At the ML-DFT-r2SCAN level, CsRbEu₂Cd₂F₁₆ (P-6m2) shows a ħω_p of 0.44 eV.
According to ML-DFT-r2SCAN, Bi₂IrO₆ (P4₂/mnm) has a ħω_p of 2.11 eV.
According to ML-r²SCAN, from the Fermi surface, Mn₃BeIrAu₄ (R3m) has a direction-averaged plasma frequency of 4.10 eV.
At the ML-DFT-r2SCAN level, Rh₆Al₃Sn₂P₂ (P-62m) shows a ħω_p of 3.70 eV.
At the ML-DFT-r2SCAN level, YAlSi₂ (Pnma) shows a ħω_p of 2.94 eV.
At the ML-DFT-r2SCAN level, In₃CoGe₄Ir₂ (Cm) shows a ħω_p of 3.48 eV.
At the ML-DFT-r2SCAN level, CaSr₂Zn (P4/mmm) shows a ħω_p of 3.80 eV.
At the ML-DFT-r2SCAN level, CuNiZn2 (I4/mmm) shows a ħω_p of 7.46 eV.
At the ML-DFT-r2SCAN level, Ca28Ga4Rh6Au (P4mm) shows a ħω_p of 1.88 eV.
According to ML-DFT-r2SCAN, VFeRu₂ (P6₃/m) has a ħω_p of 2.98 eV.
According to ML-DFT-r2SCAN, TiPt₂In (P4/mmm) has a ħω_p of 4.57 eV.
According to ML-DFT-r2SCAN, NbAlGa3Rh8Se6 (P1) has a ħω_p of 1.54 eV.